Machine-learning estimates, not calculations

Q: What does ML-r2SCAN+rVV10 give for thorium monotelluride (110) (Pm-3m) deposited on lithium iodide (100) (Fm-3m) (remark: this method failed a lab check: work of separation)?
A: The work of separation per unit area is 0.57 J m⁻².

Task: estimate the ML-r2SCAN+rVV10 result for Cmce KO(111) on R-3m NiBr2(0001).
Answer: work of separation per unit area 0.31 J m⁻²

Q: What does ML-r2SCAN+rVV10 give for Ge2ON2(110) (Cmc2_1) deposited on titanium trisulfide (001) (P2_1/m)?
A: The work of separation per unit area is 0.36 J m⁻².

Task: estimate the ML-r2SCAN+rVV10 result for Zr3Al3C5(0001) (P6_3/mmc) deposited on rubidium bromide (100) (Fm-3m) (remark: this method failed a lab check: work of separation).
Answer: work of separation per unit area 0.36 J m⁻²

Q: What does ML-r2SCAN+rVV10 give for hafnium oxide (110) (Pca2_1) deposited on dysprosium oxide (110) (Ia-3)?
A: The work of separation per unit area is 3.28 J m⁻².

Q: What does ML-r2SCAN+rVV10 give for zirconium ditelluride (0001) (P-3m1) deposited on Pd2B(110) (Pnnm)?
A: The work of separation per unit area is 1.11 J m⁻².

Task: estimate the ML-r2SCAN+rVV10 result for cobalt disilicide (110) (Fm-3m) deposited on TiRe(110) (Pm-3m).
Answer: work of separation per unit area 4.82 J m⁻²

Q: What does ML-r2SCAN+rVV10 give for Cu3Sn(100) (Pmmn) deposited on TaNi2(001) (I4/mmm)?
A: The work of separation per unit area is 3.37 J m⁻².

Q: What does ML-r2SCAN+rVV10 give for tungsten(110) (Im-3m) deposited on lithium bromide (110) (Fm-3m) (remark: this method failed a lab check: work of separation)?
A: The work of separation per unit area is 0.6 J m⁻².

Q: What does ML-r2SCAN+rVV10 give for I4/m Nb5Se4(110) on Cmcm TaB(111)?
A: The work of separation per unit area is 2.08 J m⁻².

Q: What does ML-r2SCAN+rVV10 give for aluminum phosphide (110) (F-43m) deposited on Ca3SiO(100) (Pnma)?
A: The work of separation per unit area is 1.17 J m⁻².

Task: estimate the ML-r2SCAN+rVV10 result for NaHoS2(0001) (R-3m) deposited on yttrium phosphate (100) (I4_1/amd).
Answer: work of separation per unit area 0.44 J m⁻²

Q: What does ML-r2SCAN+rVV10 give for AuZn(100) (Pm-3m) deposited on platinum(111) (Fm-3m)?
A: The work of separation per unit area is 3.89 J m⁻².

Task: estimate the ML-r2SCAN+rVV10 result for NaMgAs(101) (P4/nmm) deposited on PdP2O6(010) (Pmna).
Answer: work of separation per unit area 1.11 J m⁻²

Q: What does ML-r2SCAN+rVV10 give for YCu5(11-21) (P6/mmm) deposited on Ta2GaC(0001) (P6_3/mmc)?
A: The work of separation per unit area is 4.04 J m⁻².

Q: What does ML-r2SCAN+rVV10 give for alumina(100) (C2/m) deposited on strontium dialuminate (100) (C2/c)?
A: The work of separation per unit area is 0.81 J m⁻².

Task: estimate the ML-r2SCAN+rVV10 result for Cmcm ScGe(001) on Pm-3m YB6(111).
Answer: work of separation per unit area 1.8 J m⁻²

Q: What does ML-r2SCAN+rVV10 give for chromium germanium telluride (0001) (R-3) deposited on ceria(111) (Fm-3m)?
A: The work of separation per unit area is 0.4 J m⁻².

Task: estimate the ML-r2SCAN+rVV10 result for cobalt aluminide (110) (Pm-3m) deposited on cesium chloride (100) (Pm-3m) (remark: this method failed a lab check: work of separation).
Answer: work of separation per unit area 0.45 J m⁻²

Task: estimate the ML-r2SCAN+rVV10 result for tantalum diantimonide (10-1) (C2/m) deposited on nickel diantimonide (101) (Pnnm).
Answer: work of separation per unit area 1.07 J m⁻²

Task: estimate the ML-r2SCAN+rVV10 result for gold(100) (Fm-3m) deposited on strontium disulfide (001) (I4/mcm) (remark: this method failed a lab check: work of separation).
Answer: work of separation per unit area 1.41 J m⁻²

Q: What does ML-r2SCAN+rVV10 give for tantalum diarsenide (10-1) (C2/m) deposited on gold(111) (Fm-3m)?
A: The work of separation per unit area is 1.41 J m⁻².

Task: estimate the ML-r2SCAN+rVV10 result for yttrium diboride (11-20) (P6/mmm) deposited on tin telluride (111) (Fm-3m) (remark: this method failed a lab check: work of separation).
Answer: work of separation per unit area 1.56 J m⁻²

Task: estimate the ML-r2SCAN+rVV10 result for PtTe(0001) (R-3m) deposited on rhenium(0001) (P6_3/mmc).
Answer: work of separation per unit area 2.04 J m⁻²

Q: What does ML-r2SCAN+rVV10 give for P63/m Nb3S4(10-10) on P4/mmm K2PtCl4(001) (remark: this method failed a lab check: work of separation)?
A: The work of separation per unit area is 1.29 J m⁻².

Task: estimate the ML-r2SCAN+rVV10 result for tellurium(10-10) (P3_121) deposited on zirconia(100) (Pca2_1).
Answer: work of separation per unit area 0.34 J m⁻²

Q: What does ML-r2SCAN+rVV10 give for P63/mmc Hf(0001) on P-3m1 Hf2N2S(0001) (remark: this method failed a lab check: work of separation)?
A: The work of separation per unit area is 3.21 J m⁻².

Q: What does ML-r2SCAN+rVV10 give for Ti6O(0001) (P-31c) deposited on silicon(111) (Fd-3m) (remark: this method failed a lab check: work of separation)?
A: The work of separation per unit area is 3.93 J m⁻².

Q: What does ML-r2SCAN+rVV10 give for yttrium dihydride (110) (Fm-3m) deposited on copper(I) iodide (110) (F-43m) (remark: this method failed a lab check: work of separation)?
A: The work of separation per unit area is 1.13 J m⁻².

Task: estimate the ML-r2SCAN+rVV10 result for tungsten disilicide (001) (I4/mmm) deposited on Nb3B4(001) (Immm).
Answer: work of separation per unit area 5.01 J m⁻²

Q: What does ML-r2SCAN+rVV10 give for copper(111) (Fm-3m) deposited on ruthenium diselenide (100) (Pa-3) (remark: this method failed a lab check: work of separation)?
A: The work of separation per unit area is 1.78 J m⁻².

Task: estimate the ML-r2SCAN+rVV10 result for HfW2(100) (Fd-3m) deposited on lead selenide (111) (Fm-3m) (remark: this method failed a lab check: work of separation).
Answer: work of separation per unit area 2.31 J m⁻²